Neural-network predictions for real and hypothetical materials (not calculations):

Crystal & Symmetry & Method & Electron effective mass including polaronic renormalisation [m_0] \\
\hline
silver neodymium selenide AgNdSe$_{2}$ & R-3m & ML-r2SCAN+rVV10 and r2SCAN & 0.8 \\
calcium palladium gold oxide Ca$_{5}$PdAu$_{2}$O$_{10}$ & Pmmn & ML-r2SCAN & 2.1 \\
strontium silver indium selenide SrAgInSe$_{3}$ & P2$_{1}$/m & ML-r2SCAN+rVV10 and r2SCAN & 0.22 \\
thallium tin selenide Tl$_{2}$Sn$_{2}$Se$_{3}$ & C2/c & ML-r2SCAN+rVV10 and r2SCAN & 0.29 \\
cadmium indium sulfide (CdIn$_{2}$S$_{4}$) & Fd-3m & ML-r2SCAN & 0.18 \\
K6Ge2O7 & P21/c & ML-r2SCAN & 1.0 \\
radium palladium oxide Ra$_{4}$PdO$_{6}$ & R-3c & ML-r2SCAN & 7 \\
calcium scandium tantalum oxide Ca$_{2}$ScTaO$_{6}$ & P-1 & ML-r2SCAN & 1.6 \\
Mg2Be2WN2O12 & Pma2 & ML-r2SCAN & 14 \\
Cs2KAuCl6 & I4/mmm & ML-r2SCAN+rVV10 and r2SCAN & 4 \\
AlAg$_{6}$As$_{3}$S$_{12}$ & Pm & ML-r2SCAN+rVV10 and r2SCAN & 0.36 \\
lanthanum scandium oxide La$_{4}$Sc$_{2}$O$_{9}$ & P2$_{1}$/c & ML-r2SCAN & 1.5 \\
ordered Hg$_{0.5}$Zn$_{0.5}$Se & I-42d & ML-r2SCAN & 0.06 \\
lanthanum aluminum tungsten nitride La$_{2}$AlWN$_{5}$ & Cc & ML-r2SCAN & 1.8 \\
ScGa3P2Se2 & Pnma & ML-r2SCAN & 0.8 \\
Ti3N4 & I-43d & ML-r2SCAN & 0.4 \\
Zr2Ru3SbAs & R3m & ML-r2SCAN & 1.1 \\
NaSnP & P63mc & ML-r2SCAN+rVV10 and r2SCAN & 0.31 \\
indium scandium oxide InSc$_{3}$O$_{6}$ & Cm & ML-r2SCAN & 1.1 \\
Y$_{3}$O$_{3}$Se & R-3 & ML-r2SCAN & 0.7 \\
copper neodymium manganese sulfide Cu$_{2}$NdMnS$_{4}$ & I-4 & ML-r2SCAN & 1.2 \\
CaSnAsP & Cc & ML-r2SCAN+rVV10 and r2SCAN & 0.23 \\
chromium hafnium zirconium oxide CrHf$_{7}$Zr$_{8}$O$_{32}$ & I-42m & ML-r2SCAN & 4 \\
Re$_{3}$HSe$_{4}$ & Cmcm & ML-r2SCAN+rVV10 and r2SCAN & 0.7 \\
RhMgO$_{2}$F & P4mm & ML-r2SCAN & 1.7 \\
Sc3UGa3O12 & R3m & ML-r2SCAN & 14 \\
aluminum indium molybdenum oxide Al$_{6}$In$_{2}$MoO$_{13}$ & C2 & ML-r2SCAN & 7 \\
Ba$_{3}$MgAl$_{12}$ZnS$_{22}$ & Pnma & ML-r2SCAN+rVV10 and r2SCAN & 2.0 \\
CsCa(NO$_{2}$)$_{3}$ & R3 & ML-r2SCAN & 14 \\
RbIn(NH$_{2}$)$_{4}$ & P4/n & ML-r2SCAN+rVV10 and r2SCAN & 0.7 \\
intermetallic KBaHgBi & F-43m & ML-r2SCAN & 0.25 \\